{"compound": "MgPd/GaAs(001) contact", "method": "ML-r2SCAN meta-GGA", "interface energy [J/m2]": 0.73}
{"compound": "ScRh3/CdZnTe2(001) contact", "method": "ML-r2SCAN meta-GGA", "interface energy [J/m2]": 0.21}
{"compound": "ScNi2 on InP(110)", "method": "ML-r2SCAN meta-GGA", "interface energy [J/m2]": -0.20}
{"compound": "Sc on InGaAs2(110)", "method": "ML-r2SCAN meta-GGA", "interface energy [J/m2]": -3.19}
{"compound": "ScNi2/ZnSe(110) contact", "method": "ML-r2SCAN meta-GGA", "interface energy [J/m2]": 0.02}
{"compound": "VCoSi/GaAs(110) contact", "method": "ML-r2SCAN meta-GGA", "interface energy [J/m2]": 1.81}
{"compound": "Ir on AlAs(110)", "method": "ML-r2SCAN meta-GGA", "interface energy [J/m2]": 0.79}
{"compound": "RhSi on α-Ga2O3(0001)", "method": "ML-r2SCAN meta-GGA", "interface energy [J/m2]": 0.71}